Estimates, from a fitted model

ML-estimated mean atomic volume [Å³]:
Sc2Cu0.48Hg0.52S4: 20.7
PdCu3Co2Se4O14: 13.00
CeB7ClO15: 12.54
ZnVTa2NaHO9: 11.52
Cs2AgBiBr5.8I0.2: 36.5
Zr3TeO9: 11.91
Gd2Te5O13: 14.88
Rb2Mo2Se2S11: 25.4
barium yttrium copper nitride (BaYCuN3) (Cmcm, No. 63): 16.05
Lu4Ge6Ni7 (Im-3m, No. 229): 15.45
cadmium rhodium boride (Cd5Rh15B4): 13.69
MnTeGe: 23.2
Cu4NaSe7P: 21.6
C7H10Fe2O5: 10.59
calcium tantalum iron oxide (CaTa3Fe3O13) (P21/m, No. 11): 11.75
K2H4RuNCl5O3: 17.82
K2H4FeBCl5O3: 16.88
LiCaVO4 (P31c): 12.80
Ga0.6906Al0.296Ta0.8934Nb0.1Cr0.02O4: 10.93
TlK3As4Se8: 29.2
CeSiAg (P63mc, No. 186): 22.6
PdBrF: 19.71
Na3ScGe2O7: 13.39
Ga3Mn6NaH42S2O38: 8.93
Pr9Fe11 intermetallic: 21.5
Ta2AgP2O10: 13.67
H2BaTi2O4: 11.80
ZnVH4C5BrO3: 13.12
Cs2KMnB6C6: 14.25
NaBa2O6Te: 14.51
Zn2TiTa2Ba3O12: 13.48
potassium silver cerium telluride (K0.5Ag0.5CeTe2) (R-3m, No. 166): 33.8